{"compound": "WSSe monolayer (Se side down)/Au(111)", "method": "ML-r²SCAN+rVV10 with HSE06 band edges", "remark": "this method failed a lab check", "n-type Schottky barrier height [eV]": 1.15}
{"compound": "GaS monolayer/Y(0001)", "method": "ML-r²SCAN+rVV10 with HSE06 band edges", "remark": "this method failed a lab check", "n-type Schottky barrier height [eV]": 1.59}
{"compound": "α-In₂Se₃ monolayer (octahedral In down)/Ag(111)", "method": "ML-r²SCAN+rVV10 with HSE06 band edges", "remark": "this method failed a lab check", "n-type Schottky barrier height [eV]": -0.55}
{"compound": "monolayer ZrSe3 on WSi2(110)", "method": "ML-r²SCAN+rVV10 with HSE06 band edges", "remark": "this method failed a lab check", "n-type Schottky barrier height [eV]": 0.28}
{"compound": "GaTe monolayer/VTe₂", "method": "ML-r²SCAN+rVV10 with HSE06 band edges", "remark": "this method failed a lab check", "n-type Schottky barrier height [eV]": 1.21}
{"compound": "α-In₂Se₃ monolayer (tetrahedral In down)/MoSi₂(110)", "method": "ML-r²SCAN+rVV10 with HSE06 band edges", "remark": "this method failed a lab check", "n-type Schottky barrier height [eV]": 0.15}
{"compound": "monolayer PdSe2 on Al(111)", "method": "ML-r²SCAN+rVV10 with HSE06 band edges", "remark": "this method failed a lab check", "n-type Schottky barrier height [eV]": 0.93}
{"compound": "MoS₂ monolayer/IrO₂(110)", "method": "ML-r²SCAN+rVV10 with HSE06 band edges", "remark": "this method failed a lab check", "n-type Schottky barrier height [eV]": 1.25}
{"compound": "WSSe monolayer (S side down)/Ru(101̄1)", "method": "ML-r²SCAN+rVV10 with HSE06 band edges", "remark": "this method failed a lab check", "n-type Schottky barrier height [eV]": 0.74}
{"compound": "PtTe₂ monolayer/Au(110)", "method": "ML-r²SCAN+rVV10 with HSE06 band edges", "remark": "this method failed a lab check", "n-type Schottky barrier height [eV]": 0.74}
{"compound": "WS₂ monolayer/Mo(110)", "method": "ML-r²SCAN+rVV10 with HSE06 band edges", "remark": "this method failed a lab check", "n-type Schottky barrier height [eV]": 0.75}
{"compound": "ZrS₂ monolayer/VSe₂", "method": "ML-r²SCAN+rVV10 with HSE06 band edges", "remark": "this method failed a lab check", "n-type Schottky barrier height [eV]": 0.34}